These calculated values have been blurred a little, so none is exact

Formula & Symmetry & System & Method & Remark & Result \\
\hline
ordered Hf$_{0.5}$Zr$_{0.5}$O$_{2}$ & Pc & complex of a Hf-site vacancy and H at an interstitial site, an ordered alloy & approximate HSE06 & the host may rearrange around v_Hf–H_i(+2); a lower state of v_Hf–H_i(+2) may be missing; v_Hf(0) can rearrange into a lower defect; the host may rearrange around v_Hf(0); v_Hf can rearrange into a lower defect & pairing energy for Fermi level at the host's own trapped hole's level (energy cost of separating the pair) 1.73 eV \\
zinc blende GaAs & F-43m & complex of a B dopant on a Ga site and a Cu dopant on a Ga site & approximate HSE06 & - & pairing energy for Fermi level at the valence band maximum (energy cost of separating the pair) -0.02 eV \\
β-Ga2O3 & C2/m & Zn on Ga's site next to a vacancy of O & approximate HSE06 & - & (−1/+1) level's depth below the conduction band minimum 1.13 eV \\
zinc blende AlAs & - & complex of a Si dopant on an Al site and H at an interstitial site & approximate HSE06 & - & pairing energy for ($\mathrm{Si_{Al}}$–$\mathrm{H_{i}}$)$^{×}$ formed from $\mathrm{Si_{Al}}^{•}$ + $\mathrm{H_{i}}$′ (energy cost of separating the pair) 0.83 eV \\
cubic In$_{2}$O$_{3}$ & - & complex of a Hf dopant on an In site and a N dopant on an O site & approximate HSE06 & Hf_In–N_O(+5) has rearranged away from the named sites; Hf_In–N_O(+5) may not be converged; Hf_In–N_O(+3) has rearranged away from the named sites & (+3/+5) level relative to the valence band maximum 0.74 eV \\
diamond cubic Si & Fd-3m & Pt on Si's site next to interstitial Li & approximate HSE06 & - & pairing energy for neutral defects (energy cost of separating the pair) 0.92 eV \\
alpha-quartz SiO2 & P3221 & Ge on Si's site next to N on O's site & approximate HSE06 & - & pairing energy for ($\mathrm{Ge_{Si}}$–$\mathrm{N_{O}}$)′ formed from $\mathrm{Ge_{Si}}^{×}$ + $\mathrm{N_{O}}$′ (energy cost of separating the pair) 0.63 eV \\
monoclinic HfO$_{2}$ & P2$_{1}$/c & complex of a N dopant on an O site and a Ti dopant on a Hf site & approximate HSE06 & - & (+2/+3) level's depth below the conduction band minimum 3.8 eV \\